Learned estimates of DFT results for possibly hypothetical materials:

When CMgTi$_3$ (No. 63) is calculated with ML-r2SCAN, the enthalpy of formation is -0.35 eV/atom.